| compound | symmetry | functional | remark | result |
|---|---|---|---|---|
| CaCu2O3 | No. 15 | ML-hybrid DFT (HSE06) | - | predicted band gap 3.23 eV |
| RuSi (110) (caesium chloride structure) covered by Sn (100) | - | ML-r2SCAN+rVV10 | this method failed a lab check | work of separation 1.75 J/m^2 |
| AgAu3Si4P4 | No. 186 | ML-hybrid DFT (HSE06) | - | predicted band gap 0.84 eV |
| NbSi2 (11−21) (C40 structure) covered by Be (0001) | - | ML-r2SCAN+rVV10 | this method failed a lab check | work of separation 2.89 J/m^2 |